AlHf5In2Rh4Zn2 (R3m, rhombohedral) was studied in ML-r2SCAN, where its shear modulus G equals 55 GPa.
Au2GaZn3 (P4/mmm, tetragonal) was studied in ML-r2SCAN, where its shear modulus G equals 17 GPa.
Within ML-r2SCAN, Ca3Ni4Ga7 (C2/m) is found to have a shear modulus G of 40 GPa.
AlGaS5Sr2 (Cmc21, orthorhombic) was studied in ML-r2SCAN, where its shear modulus G equals 27 GPa.